# Surrogate-model predictions for materials that may not exist (not calculations)

Ag2Mo (C2/m, No. 12) was studied in ML-DFT-r2SCAN, where its lead of parallel spins over the best other order equals -4 meV per magnetic atom.
Within ML-DFT-r2SCAN, SrMg3Si2 (P6/mmm, No. 191) is found to have a reflectance (650 nm) of 49.5 %.
beryllium fluoride (P4_12_12, No. 92) was studied in ML-DFT-r2SCAN, where its zero point energy equals 86 meV/atom.
Within ML-r2SCAN+rVV10, Cu2Mo2Te5 (P-3, No. 147) is found to have a states at the Fermi level of 0.197 per eV per atom.
Within ML-DFT-r2SCAN, Sr2UO2(VO4)2 (C2/m) is found to have a r2SCAN gap without the coupling of 2.63 eV.
A C dopant on a Si site in La4Ga4SiN9 (C2/m, No. 12) (defect formation energy minimized over growth conditions) was studied in ML-r2SCAN with HSE06 band edges (remark: further charges may be stable), where its formation energy with Fermi level at valence band top (charge -1) equals 4.22 eV.
Zn3Ge3B4O14 (Pna2_1, No. 33) was studied in ML-DFT-r2SCAN, where its volume equals 11.3 Å³ per atom.
Rb2AgScAs2 (Ibam, No. 72) was studied in ML-r2SCAN with spin–orbit coupling, where its conduction spin splitting equals 0.0 meV.